Surrogate-model predictions

## Cu(111) [Fm-3m]/ZnSe(110) [F-43m]
estimated r²SCAN+rVV10 results
remark: this method failed a lab check: work of separation
work of separation W_sep: 1.13 J m⁻²